# Machine-learning estimates for known or invented materials (not first-principles results)

[ML-r2SCAN] La2Co3PdP4 (P-4m2): density of electronic states at εF = 0.385 per eV per atom
[ML-r2SCAN] La6Y7Sn7Ir4 (Cmmm): density of electronic states at εF = 0.526 per eV per atom
[ML-r2SCAN] Sc6CoP2 (P-62m): density of electronic states at εF = 0.569 per eV per atom
[ML-r²SCAN+rVV10] Hg10As4O3 (I4/mmm): density of electronic states at εF = 0.195 per eV per atom
[ML-r2SCAN] BaNiTe2 (P4/nmm): density of electronic states at εF = 0.400 per eV per atom
[ML-r2SCAN] HfCo12Sn3 (P4/mmm): density of electronic states at εF = 0.616 per eV per atom
[ML-r2SCAN] SrZn4 (C2/m): density of electronic states at εF = 0.439 per eV per atom
[ML-r2SCAN] Hf3VB7 (Cmcm): density of electronic states at εF = 0.180 per eV per atom
[ML-r2SCAN] Pt2Ag5 (C2/m): density of electronic states at εF = 0.313 per eV per atom
[ML-r²SCAN+rVV10] Zr3Al5Cr2Te5 (P4/nmm): density of electronic states at εF = 0.265 per eV per atom
[ML-r²SCAN+rVV10] CuInTeS (R3m): density of electronic states at εF = 0.198 per eV per atom
[ML-r2SCAN] CaSc6Zn (Amm2): density of electronic states at εF = 0.81 per eV per atom
[ML-r2SCAN] ScCoGe (Pnma): density of electronic states at εF = 0.330 per eV per atom
[ML-r²SCAN+rVV10] BiScSe2 (Cm): density of electronic states at εF = 0.079 per eV per atom
[ML-r2SCAN] Ca14YAl3In3 (R3): density of electronic states at εF = 0.415 per eV per atom
[ML-r2SCAN] Zr4O3As (C2/m): density of electronic states at εF = 0.383 per eV per atom